| compound | method | VBO (film relative to the substrate) [eV] |
|---|---|---|
| film of CdTe(111)A on MoSe$_{2}$(0001) | ML-r2SCAN+rVV10 with HSE06 band edges | 0.46 |
| film of InGaAs$_{2}$(100) [zincblende (110)] on MgTe(11$\bar{2}$0) | ML-r2SCAN+rVV10 with HSE06 band edges | 1.00 |
| film of BiInO$_{3}$(010) on ZnGa$_{2}$O$_{4}$(110) | ML-r2SCAN+rVV10 with HSE06 band edges | 0.80 |
| film of Ba$_{2}$TiO$_{4}$(10$\bar{1}$) on ZnCN$_{2}$(100) | ML-r2SCAN+rVV10 with HSE06 band edges | -0.51 |
| film of cubic PbTiO$_{3}$(110) on ZnO(10$\bar{1}$0) | ML-r2SCAN+rVV10 with HSE06 band edges | 0.38 |
| P2/c YTaO4(010) on C2/m BiSe2(10-1) | ML-r2SCAN+rVV10 with HSE06 band edges | -3.11 |
| film of ScNbO$_{4}$(010) on Rb$_{2}$S$_{5}$(001) | ML-r2SCAN+rVV10 with HSE06 band edges | -2.21 |
| film of Cs$_{2}$ZrCl$_{6}$(110) on AlSb(110) | ML-r2SCAN+rVV10 with HSE06 band edges | -3.82 |